Estimated by a model fitted to DFT

{"formula": "GaN", "case": "defect pair of C substituting for N and interstitial N", "xc": "ML-DFT-HSE06", "E_bind for C_N^{1-} + N_i^{0} → (C_N-N_i)^{1-} (positive means attraction) [eV]": 0.4}
{"formula": "InP", "case": "diffusion of interstitial Y, triply positive", "xc": "surrogate DFT-r2SCAN", "migration barrier [eV]": 1.78}
{"formula": "alpha-Al2O3", "sg": "R-3c", "case": "Ca on Al's site next to Li on Al's site", "xc": "ML-predicted DFT-HSE06", "remark": "shallow levels aren't counted", "ε(2+/1+) − Ev [eV]": 0.4}
{"formula": "hexagonal La2O3", "case": "diffusion of interstitial Ta, doubly positive", "xc": "surrogate DFT-r2SCAN", "migration barrier [eV]": 1.72}
{"formula": "Ge", "case": "diffusion of Ge-site Sn via Ge vacancies, singly positive", "xc": "ML-DFT-r2SCAN", "migration barrier [eV]": 1.19}
{"formula": "β-Ga2O3", "case": "defect pair of C substituting for Ga and Mo substituting for Ga", "xc": "ML-DFT-HSE06", "remark": "shallow levels aren't counted", "Ec − ε(3+/2+) [eV]": 2.26}
{"formula": "ZnTe", "sg": "F-43m", "case": "Zr on Zn's site next to interstitial C", "xc": "estimated DFT-HSE06", "E_bind for Zr_Zn^{2+} + C_i^{0} → (Zr_Zn-C_i)^{2+} (positive means attraction) [eV]": 0.57}
{"formula": "anatase TiO2", "case": "diffusion of interstitial Co, singly positive", "xc": "ML-predicted DFT-HSE06", "migration barrier [eV]": 0.85}
{"formula": "c-BN", "case": "defect pair of Ca substituting for B and O substituting for N", "xc": "surrogate DFT-HSE06", "remark": "shallow levels aren't counted", "acceptor ionization energy (0/1-) [eV]": 5.62}
{"formula": "4H-SiC", "case": "defect pair of Be at an interstitial site and Li at an interstitial site", "xc": "ML-predicted DFT-HSE06", "remark": "shallow levels aren't counted", "ε(3+/1+) − Ev [eV]": 1.35}
{"formula": "alpha-quartz SiO2", "case": "defect pair of Mg substituting for Si and Na at an interstitial site", "xc": "surrogate DFT-HSE06", "remark": "shallow levels aren't counted", "Ec − ε(2+/1+) [eV]": 7.5}
{"formula": "ZnS", "sg": "F-43m", "case": "F migration by the vacancy mechanism, zinc-blende, on S's site, paired with a vacancy of S, charge +1", "xc": "ML-predicted DFT-HSE06", "migration barrier [eV]": 2.58}
{"formula": "tetragonal ZrO2", "case": "diffusion of interstitial Si, doubly positive", "xc": "ML-DFT-r2SCAN", "migration barrier [eV]": 1.68}
{"formula": "diamond cubic Si", "sg": "Fd-3m", "case": "interstitial Cl next to interstitial Li", "xc": "surrogate DFT-HSE06", "E_bind for Fermi level at the conduction band minimum (positive means attraction) [eV]": 0.68}
{"formula": "2H-WSe2", "case": "defect pair of Li substituting for W and Ti substituting for W", "xc": "surrogate DFT-HSE06", "E_bind for Li_W^{0} + Ti_W^{1-} → (Li_W-Ti_W)^{1-} (positive means attraction) [eV]": 0.9}
{"formula": "fluorite-type CaF2", "case": "diffusion of interstitial Ta, net charge +5", "xc": "ML-DFT-r2SCAN", "migration barrier [eV]": 3.34}
{"formula": "bcc Ta", "case": "diffusion of Ta-site S via Ta vacancies", "xc": "ML-predicted DFT-r2SCAN", "migration barrier [eV]": 1.11}
{"formula": "rhombohedral AlLaO3", "sg": "R-3c, no. 167", "case": "defect pair of Ni substituting for La and Sr substituting for La", "xc": "ML-estimated DFT-HSE06", "E_bind for Ni_La^{0} + Sr_La^{1-} → (Ni_La-Sr_La)^{1-} (positive means attraction) [eV]": 0.11}
{"formula": "hafnon (HfSiO4)", "case": "defect pair of In substituting for Hf and a Si-on-Hf antisite", "xc": "ML-estimated DFT-HSE06", "E_bind for In_Hf^{1-} + Si_Hf^{1-} → (In_Hf-Si_Hf)^{2-} (positive means attraction) [eV]": -0.07}
{"formula": "m-HfO2", "case": "defect pair of Ta substituting for Hf and vanadium at an interstitial site", "xc": "ML-DFT-HSE06", "remark": "shallow levels aren't counted", "acceptor ionization energy (0/1-) [eV]": 4.84}
{"formula": "wurtzite ZnO", "sg": "P63mc", "case": "F on O's site next to interstitial Cr", "xc": "surrogate DFT-HSE06", "E_bind for Fermi level in the middle of the gap (positive means attraction) [eV]": -0.74}
{"formula": "beta-Si3N4", "sg": "P63/m", "case": "Li on Si's site next to interstitial O", "xc": "estimated DFT-HSE06", "E_bind for Fermi level at the valence band maximum (positive means attraction) [eV]": 1.98}
{"formula": "bixbyite In2O3", "case": "defect pair of Al substituting for In and K substituting for In", "xc": "surrogate DFT-HSE06", "E_bind for neutral defects (positive means attraction) [eV]": 0.85}
{"formula": "CuAu-I ordered In0.5Ga0.5As", "case": "defect pair of Li substituting for Ga and Sn substituting for In, ordered alloy", "xc": "ML-estimated DFT-HSE06", "remark": "shallow levels aren't counted", "acceptor ionization energy (0/1-) [eV]": 0.01}